Estimates, from a fitted model

For each compound: ML-estimated band gap energy [eV]; ML-estimated thermal conductivity λ [W/(cm K)]
In0.4Ga1.6HgTe4: 1.22, 0.0095
Bi1.9Sb0.1P3Se9: 1.36, 0.0101
Mn5H2WN2O6: 2.21, 0.0250
Na0.3K0.7Cu2PS4: 2.89, 0.0089
MgSn0.94Ge0.06P2: 1.94, 0.070
GaTe0.7Se0.3: 1.59, 0.058
Na6W5.95Ir0.05Se2O25: 3.64, 0.0166
Rb2SnI0.71Br5.29: 2.19, 0.00463
Ba2As1.3Bi0.7Se5: 1.23, 0.00467
Cu3Ta0.03Sb0.97S4: 0.88, 0.0306
Hg6.75B0.75As4Cl6: 1.99, 0.00473
MnScAgS3: 1.97, 0.0116
CsSm2Ag3Se5: 1.72, 0.0051
Na2Ga2GeSe6: 2.57, 0.0100
Cu2PSe4Tl: 1.66, 0.0076
Ni3O12Si3W2: 2.52, 0.0421
CsAuO2: 2.21, 0.0221
Tl3AuSe2: 0.87, 0.00443
LaH0.92I1.9Cl0.1: 4.09, 0.0170
N1.6Sb0.4: 3.08, 0.0489
ScAgTe2: 0.79, 0.0100
Ba3Sc3Ge15N25: 3.37, 0.056
SrAgAsO3 (Cc): 2.87, 0.0094
Cd0.5Zn0.5S0.53Se0.47: 2.46, 0.0431